Surrogate-model predictions

[ML-estimated r²SCAN+rVV10] TaRu(110) on a CoSi(100) substrate: work of separation W_sep = 4.54 J/m2
[ML-estimated r²SCAN+rVV10] NdS(100) on a MnO2(100) substrate (remark: this method failed a lab check: work of separation): work of separation W_sep = 2.19 J/m2
[ML-estimated r²SCAN+rVV10] PdSi(011)–Cr(110) interface (remark: this method has passed no lab check, and failed one on pairs that react): work of separation W_sep = 3.28 J/m2
[ML-estimated r²SCAN+rVV10] Pt3Sn(111) on Ta2C(01−11) (anti-CdI2 structure) (remark: this method has passed no lab check, and failed one on pairs that react): work of separation W_sep = 3.73 J/m2
[ML-estimated r²SCAN+rVV10] YIr2(111) on a MgV2O6(10-1) substrate (remark: this method failed a lab check: work of separation): work of separation W_sep = 2.12 J/m2
[ML-estimated r²SCAN+rVV10] Hf3Ge2(100) on a MgTe(10-10) substrate (remark: this method failed a lab check: work of separation): work of separation W_sep = 1.29 J/m2
[ML-estimated r²SCAN+rVV10] AlPO4(10−12)–Ce(111) interface (remark: this method failed a lab check: a work of adhesion's change between two substrates): work of separation W_sep = 1.68 J/m2
[ML-estimated r²SCAN+rVV10] NdSe(100) on a WB(112) substrate: work of separation W_sep = 2.31 J/m2
[ML-estimated r²SCAN+rVV10] SrCaGe(001) on a SrSi6N8(010) substrate: work of separation W_sep = 1.63 J/m2
[ML-estimated r²SCAN+rVV10] I4/mcm Zr2Si(001) on F-43m BAs(100) (remark: this method failed a lab check: work of separation): work of separation W_sep = 3.53 J/m2
[ML-estimated r²SCAN+rVV10] bcc W(100) on a LaSb(100) substrate: work of separation W_sep = 3.22 J/m2
[ML-estimated r²SCAN+rVV10] WC(11-20) on a cubic C(100) substrate (remark: this method failed a lab check: work of separation): work of separation W_sep = 5.22 J/m2
[ML-estimated r²SCAN+rVV10] polar orthorhombic hafnia-structured HfO2(210)–Cd(0001) interface (remark: this method failed a lab check: a work of adhesion's change between two substrates): work of separation W_sep = 0.74 J/m2
[ML-estimated r²SCAN+rVV10] Pmmn Cu3Sn(001) on Fd-3m SrPd2(100): work of separation W_sep = 2.4 J/m2
[ML-estimated r²SCAN+rVV10] Ni3Si(111) on a Fe(111) substrate: work of separation W_sep = 4.01 J/m2
[ML-estimated r²SCAN+rVV10] ReO3(110)–Ta(110) interface (remark: this method has passed no lab check, and failed one on pairs that react): work of separation W_sep = 3.65 J/m2
[ML-estimated r²SCAN+rVV10] Tm(10-11) on a TiO2(110) (P42/mnm) substrate (remark: this method failed a lab check: work of separation): work of separation W_sep = 3.61 J/m2
[ML-estimated r²SCAN+rVV10] Cu(110) on a Ba3SiO5(112) substrate (remark: this method failed a lab check: work of separation): work of separation W_sep = 0.57 J/m2
[ML-estimated r²SCAN+rVV10] Be(10-10) on an InSb(110) substrate (remark: this method failed a lab check: work of separation): work of separation W_sep = 1.15 J/m2
[ML-estimated r²SCAN+rVV10] TiAlN2(001) [rock salt (100)] on a Zr2InN(0001) substrate: work of separation W_sep = 3.18 J/m2
[ML-estimated r²SCAN+rVV10] Fd-3m Pd13Te3(111) on Pm-3m MgPd(111): work of separation W_sep = 3.57 J/m2
[ML-estimated r²SCAN+rVV10] ThSe(100) on a CaCN2(01-12) substrate (remark: this method failed a lab check: work of separation): work of separation W_sep = 0.63 J/m2
[ML-estimated r²SCAN+rVV10] NbB(001) on a Ta2Ni(110) substrate: work of separation W_sep = 5.64 J/m2
[ML-estimated r²SCAN+rVV10] Cu(100) on an Y3Ge5(001) substrate: work of separation W_sep = 2.36 J/m2